Machine-learning estimates, not calculations

Compound & Method & Remark & Work of interfacial separation [J m-2] \\
\hline
P63/mmc Zr(10-10) on R-3c RhF3(01-12) & estimated r2SCAN+rVV10 & this method failed a lab check: work of separation & 4.72 \\